Q: What does ML-HSE06 + spin-orbit coupling give for InGaP (In content 50%)/InGaP (In content 87.5%) grown on Al0.375Ga0.625As0.75P0.25(110) (remark: this method failed a lab check)?
A: The CBO (In0.875Ga0.125P − In0.5Ga0.5P) is -0.30 eV.

Task: estimate the ML-HSE06 + spin-orbit coupling result for In0.6875Ga0.3125As0.8125P0.1875/Al0.1875Ga0.8125As0.5625Sb0.4375 grown on InP(001) (remark: this method failed a lab check).
Answer: CBO (Al0.1875Ga0.8125As0.5625Sb0.4375 − In0.6875Ga0.3125As0.8125P0.1875) 0.60 eV